Estimates from a network trained on simulations for known or invented materials (not calculations).

Mg3Au2Zn (P-1)
functional: ML-r2SCAN
hyperbolic window width: 0.000 eV

Rh2Ag2Au3 (Cmmm)
functional: ML-r2SCAN
minimum unscreened plasma energy over polarizations: 4.14 eV

Mg4ZrSbN3 (R-3m)
functional: ML-r2SCAN
Fröhlich polaron coupling constant for holes: 1.05

ThSi$_5$ (P6/mmm, no. 191)
functional: ML-r2SCAN
P-wave velocity V$_P$: 5.53 km/s

Sr$_2$ScCu$_3$Sn$_4$ (P$\bar{4}$m2, no. 115)
functional: ML-r2SCAN
450 nm reflectance: 44.7 %

amorphous sodium-niobium-tellurium (41 at.% Na, 28 at.% Nb and 31 at.% Te)
functional: ML-r²SCAN+rVV10
remark: a learned potential made the glass
CN_avg: 7.3

FeB(110) [Pnma] grown on GaAs(100) [F$\bar{4}$3m], lattice match 2
functional: ML-r²SCAN+rVV10
shortest nearest-neighbor distance across the interface: 2.11 Å

Na$_2$MnGe$_2$Se$_6$ (I4/mcm, no. 140)
functional: ML-r²SCAN+rVV10
electron effective mass in the ab plane: 0.85 mₑ